Formula	Symmetry	Case	Functional	γ_surf [J/m^2]
La3Er3V2O10	R-3m	(01-18) face	ML-r2SCAN	1.2
ThTaTi4C3	C2/m	(40-3) face	ML-r2SCAN	1.9
Ca4As2O9	P-3c1	(01-12) surface	ML-r2SCAN	0.8
InAl4N5	I-4	(120) face	ML-r2SCAN	2.4
NaRbSc2Te4	P-3m1	(0001) face	ML-r²SCAN+rVV10	0.5
VAs2	C2/m	(20-1) face	ML-r2SCAN	1.0
SrLaAuS3	Cmcm	(010) face	ML-r²SCAN+rVV10	0.7
FeScIn2O6	R3	(0001) surface	ML-r²SCAN+U	1.4
SiMgZn	Amm2	(110) face	ML-r2SCAN	0.8
Sn2OF5	C2/m	(31-1) face	ML-r2SCAN	0.3
Ca2AuGa7	P4mm	(103) surface	ML-r2SCAN	0.8
Hf5Zn3	P4/mmm	(001) surface	ML-r²SCAN+rVV10	1.9
LaSiC6	P6/mmm	(0001) face	ML-r²SCAN+rVV10	0.2
Cu3Mn4O12	Im-3	(321) face	ML-r2SCAN	1.3
H7C4S4O3F	P-1	(023) surface	ML-r²SCAN+rVV10	0.2
Ca5LaIn6	Cmmm	(110) face	ML-r2SCAN	0.8
La2Sr6MnSn7O24	Cmm2	(110) face	ML-r²SCAN+U	1.3
Ga5Sb3Se3	Cm	(110) face	ML-r2SCAN	0.5
LiAlSi3	Pnma	(001) surface	ML-PBEsol	0.9
ZnCr2O4	I4_1/a	(001) face	ML-r2SCAN	1.8
NiIn3O6	P-31m	(0001) face	ML-r²SCAN+U	0.9
MnZn2	I4/mmm	(110) face	ML-r2SCAN	1.2
Ir4CuIn4	Imm2	(100) face	ML-r2SCAN	1.4
HgSO3	Pbca	(102) face	ML-r²SCAN+rVV10	0.3
Sc12ZnSn5Bi2P2	Amm2	(122) surface	ML-r2SCAN	1.1
Sc3Ga4CoO12	Pccm	(010) surface	ML-r2SCAN	1.5
AmGaAl2O6	C2/c	(100) face	ML-r2SCAN	1.1
BaCu2(TaO4)2	R-3m	(0001) face	ML-r2SCAN	0.5
AcZnGe	Imma	(001) face	ML-r2SCAN	0.9
YVO4	Cmcm	(001) face	ML-r2SCAN	0.9
MgTe	P6_3mc	(10-10) face	ML-r²SCAN+rVV10	0.4
Ce3RbO	Pm-3m	(210) surface	ML-r²SCAN+rVV10	0.8